Estimated by a model fitted to DFT

Compound  Method  Remark  Work of separation [J/m²]
I-42d CuAlS2(101) on Pbca HfO2(011)  ML-predicted r2SCAN+rVV10  -  1.8
P63/mmc AlTi4N3(0001) on C2/c LiTa3O8(110)  ML-predicted r2SCAN+rVV10  this method failed a lab check: work of separation  2.6
Pnma NiGe(001) on Fm-3m Pd(110)  ML-predicted r2SCAN+rVV10  -  4
Cmcm SrSn(010) on R-3 CaSnO3(01-12)  ML-predicted r2SCAN+rVV10  this method failed a lab check: work of separation  0.9
P63/mmc Sm(0001) on Pm-3m TmIn3(100)  ML-predicted r2SCAN+rVV10  -  2.3
Ti5Si3(10-10) on a KZnF3(100) substrate  ML-predicted r2SCAN+rVV10  this method failed a lab check: work of separation  2.4
WC(10-11) on a Cu(110) substrate  ML-predicted r2SCAN+rVV10  -  3.4
hexagonal YSi2(11-20) on a Cs2S3(110) substrate  ML-predicted r2SCAN+rVV10  this method failed a lab check: work of separation  0.5